Surrogate-model predictions

ML-r2SCAN run on monoclinic ZrO2, interstitially diffusing Al in charge state +3 finished: energy barrier for diffusion (excluding formation) = 2.24 eV
surrogate HSE06 run on BAs (F-43m), vacancy-mediated Zr diffusion, zinc-blende, on B's site, paired with a vacancy of B, charge -1 finished: activation energy for migration = 3.72 eV
ML-HSE06 run on zinc-blende InP, substitutional arsenic on the indium sublattice next to substitutional potassium on the indium sublattice finished: pair binding energy at total charge 0 = 1.54 eV
surrogate HSE06 run on InGaZnO4 (P2/m), interstitial Co next to interstitial vanadium (V, which isn't a vacancy), an ordered alloy finished: binding energy (positive if they attract) (Co_i(+1) + vanadium_i(+1) → Co_i–vanadium_i(+2)) = 0.11 eV
surrogate HSE06 run on 2H-WSe2, H interstitial immediately neighbouring the Ti-on-W substitution finished: E_B (neutral) = 1.65 eV
estimated HSE06 run on ceria (CeO2), Ga on Ce's site next to interstitial H (remark: shallow levels aren't counted) finished: +1/0 ionization level above the VBM = 0.64 eV
ML-predicted HSE06 run on silicon, first-neighbour pair formed by Fe at an interstitial site and one As atom in place of a host Si atom finished: binding energy evaluated at the valence band's top = -0.45 eV
ML-estimated r2SCAN run on bcc Mo, Ba substituting Mo and migrating via a Mo vacancy finished: migration barrier = 1.89 eV
surrogate HSE06 run on wurtzite AlN (P63mc), Sc on Al's site next to Sr on Al's site finished: binding energy, neutral complex from neutral partners = 0.06 eV
ML-HSE06 run on 4H-SiC, Ge_Si substitution next to platinum substituting for silicon finished: reaction energy gain for Ge_Si(0) + Pt_Si(0) → Ge_Si–Pt_Si(0) = -0.02 eV
ML-HSE06 run on monoclinic HfO2, single Hf vacancy paired with substitutional Lu on the Hf site at nearest-neighbour distance (remark: shallow levels aren't counted) finished: -3/-5 level relative to the VBM = 2.39 eV
ML-estimated HSE06 run on α-quartz SiO2, B on Si's site next to interstitial C finished: binding energy of the complex formed via B_Si(-1) + C_i(0) → B_Si–C_i(-1) = 1.03 eV
ML-HSE06 run on zinc-blende GaAs (F-43m), Be at a site normally held by Ga paired with one As atom in place of a host Ga atom at nearest-neighbour distance (remark: shallow levels aren't counted) finished: (+1/0) level measured from the valence band maximum = 0.71 eV
ML-r2SCAN run on C, 0 state of the B interstitial, diamond-cubic finished: rate-limiting migration barrier = 1.35 eV
ML-HSE06 run on cubic Sc2O3, W on Sc's site next to interstitial H finished: binding energy (positive if they attract) (between neutral defects) = 3.33 eV
surrogate r2SCAN run on La2O3, Ta atom at an interstitial site carrying total charge +5, hexagonal finished: hopping barrier for long-range diffusion = 1.71 eV